* Cu3SnO4 [P1]: ML-DFT (r2SCAN) shear modulus μ 32.4 GPa
* CuRhSc2 [Amm2, orthorhombic]: ML-DFT (r2SCAN) compression modulus 108 GPa
* amorphous Se46As23Nb6S25: ML-DFT (r2SCAN) (remark: a learned potential made the glass) static dielectric constant 10.2
* V2BaO6 [Pbam, orthorhombic]: ML-hybrid DFT (HSE06) (remark: without LO-TO splitting) maximum zone-center phonon frequency (no LO-TO splitting) 978 cm-1